Values estimated by a neural network for known or invented materials (not calculations):

With ML-r²SCAN with HSE06 band edges, we obtain for a VZn3/GaAs(110) Schottky junction (remark: this method failed a lab check) a barrier height Φ_Bn of 0.7 eV.

With ML-r²SCAN with HSE06 band edges, we obtain for a TiPdGe/Si(111) Schottky junction (remark: this method failed a lab check) a barrier height Φ_Bn of 0.4 eV.

With ML-r²SCAN with HSE06 band edges, we obtain for a Ru2B3/H-terminated diamond(001) Schottky junction (remark: this method failed a lab check) a barrier height Φ_Bn of 4.8 eV.

Calculations on HfN on Si(111), with segregated Ba with ML-r²SCAN with HSE06 band edges (remark: this method failed a lab check) yield a barrier height Φ_Bn of 0.5 eV.

With ML-r²SCAN with HSE06 band edges, we obtain for NiAl on AlP(110) (remark: this method failed a lab check) a barrier height Φ_Bn of 0.7 eV.

Calculations on Ta3Sn on CdZnTe2(001) with ML-r²SCAN with HSE06 band edges (remark: this method failed a lab check) yield a barrier height Φ_Bn of 0.9 eV.

Calculations on a La5Si3/Ga2AsSb(001) Schottky junction with ML-r²SCAN with HSE06 band edges (remark: this method failed a lab check) yield a barrier height Φ_Bn of -0.1 eV.

Calculations on PdCoO2 on F-terminated diamond(001) with ML-r²SCAN with HSE06 band edges (remark: this method failed a lab check) yield a barrier height Φ_Bn of 2.0 eV.

With ML-r²SCAN with HSE06 band edges, we obtain for ZrNi3 on Si(111), with segregated Ga (remark: this method failed a lab check) a barrier height Φ_Bn of 0.5 eV.

Calculations on a Pd3Pb/Si(111) Schottky junction with ML-r²SCAN with HSE06 band edges (remark: this method failed a lab check) yield a barrier height Φ_Bn of 0.6 eV.

With ML-r²SCAN with HSE06 band edges, we obtain for a PtZn/GaN(10-10) Schottky junction (remark: this method failed a lab check) a barrier height Φ_Bn of 1.4 eV.

Calculations on RuGa on 4H-SiC(000-1) with ML-r²SCAN with HSE06 band edges (remark: this method failed a lab check) yield a barrier height Φ_Bn of 1.8 eV.

With ML-r²SCAN with HSE06 band edges, we obtain for a BePd/AlGaN2(0001) Schottky junction (remark: this method failed a lab check) a barrier height Φ_Bn of 1.7 eV.

With ML-r²SCAN with HSE06 band edges, we obtain for HfZn2 on c-BN(001) (remark: this method failed a lab check) a barrier height Φ_Bn of 3.1 eV.

With ML-r²SCAN with HSE06 band edges, we obtain for a MgIr2/InAlAs2(110) Schottky junction (remark: this method failed a lab check) a barrier height Φ_Bn of 0.4 eV.

Calculations on an YRh/GaN(0001) Schottky junction with ML-r²SCAN with HSE06 band edges (remark: this method failed a lab check) yield a barrier height Φ_Bn of 0.8 eV.

With ML-r²SCAN with HSE06 band edges, we obtain for ErAs on Ge(110) (remark: this method failed a lab check; 4f levels left out) a barrier height Φ_Bn of 0.5 eV.

Calculations on a PtSn4/SiGe(110) Schottky junction with ML-r²SCAN with HSE06 band edges (remark: this method failed a lab check) yield a barrier height Φ_Bn of 0.8 eV.

With ML-r²SCAN with HSE06 band edges, we obtain for a PtSi/diamond(001) Schottky junction (remark: this method failed a lab check) a barrier height Φ_Bn of 4.7 eV.

With ML-r²SCAN with HSE06 band edges, we obtain for a Nb/diamond(001) Schottky junction (remark: this method failed a lab check) a barrier height Φ_Bn of 3.9 eV.

With ML-r²SCAN with HSE06 band edges, we obtain for an AuZn/InP(001) Schottky junction (remark: this method failed a lab check) a barrier height Φ_Bn of 0.5 eV.

With ML-r²SCAN with HSE06 band edges, we obtain for V2C on InAs(001) (remark: this method failed a lab check) a barrier height Φ_Bn of -0.4 eV.

Calculations on a PdCoO2/O-terminated diamond(110) Schottky junction with ML-r²SCAN with HSE06 band edges (remark: this method failed a lab check) yield a barrier height Φ_Bn of 3.4 eV.

Calculations on a Zn/AlGaN2(10-10) Schottky junction with ML-r²SCAN with HSE06 band edges (remark: this method failed a lab check) yield a barrier height Φ_Bn of 1.9 eV.

With ML-r²SCAN with HSE06 band edges, we obtain for a MoSi2/β-Ga2O3(-201) Schottky junction (remark: this method failed a lab check) a barrier height Φ_Bn of -0.1 eV.

With ML-r²SCAN with HSE06 band edges, we obtain for ZrC on 3C-SiC(110) (remark: this method failed a lab check) a barrier height Φ_Bn of 0.5 eV.

With ML-r²SCAN with HSE06 band edges, we obtain for OsO2 on Si(110) (remark: this method failed a lab check) a barrier height Φ_Bn of 0.4 eV.

With ML-r²SCAN with HSE06 band edges, we obtain for a PdCu/CdZnTe2(110) Schottky junction (remark: this method failed a lab check) a barrier height Φ_Bn of 0.6 eV.

With ML-r²SCAN with HSE06 band edges, we obtain for Hf2Ga on H-terminated diamond(111) (remark: this method failed a lab check) a barrier height Φ_Bn of 4.8 eV.

Calculations on a Ti2Pd/ZnSe(001) Schottky junction with ML-r²SCAN with HSE06 band edges (remark: this method failed a lab check) yield a barrier height Φ_Bn of 0.9 eV.

Calculations on a VPd3/AlGaN2(000-1) Schottky junction with ML-r²SCAN with HSE06 band edges (remark: this method failed a lab check) yield a barrier height Φ_Bn of 2.4 eV.

With ML-r²SCAN with HSE06 band edges, we obtain for a NiGe/GaN(10-10) Schottky junction (remark: this method failed a lab check) a barrier height Φ_Bn of 1.0 eV.